Predictions of a model fitted to DFT for materials that may not exist

CaMgPoTe in No. 123 was studied in ML-r2SCAN, where its effective mass of a hole (m*_h) equals 0.44 m_0.

Br₅Ga₃Sn in No. 19 was studied in ML-r2SCAN+rVV10, where its effective mass of a hole (m*_h) equals 1.77 m_0.